1. Hf7Re3MoW (space group P1), (10-1) surface: ML-r2SCAN meta-GGA work function φ 3.59 eV
2. Sr3LaGe2 (space group Pmc21), (010) surface: ML-DFT (PBEsol) work function φ 2.61 eV
3. C2La3 (space group R-3m), (0001) surface: ML-r2SCAN meta-GGA work function φ 3.22 eV
4. ScCo4Bi (space group F-43m), (331) surface: ML-r2SCAN meta-GGA work function φ 3.94 eV
5. Pt2Al3Si (space group Pmma), (100) surface: ML-r2SCAN meta-GGA work function φ 4.64 eV
6. Ru8MoTi2 (space group C2/m), (42-3) surface: ML-r2SCAN meta-GGA work function φ 4.64 eV
7. Fe7Si (space group Pm-3), (111) surface: ML-r2SCAN meta-GGA work function φ 4.07 eV
8. Zr5Fe6Al (space group Immm), (112) surface: ML-r2SCAN meta-GGA work function φ 3.84 eV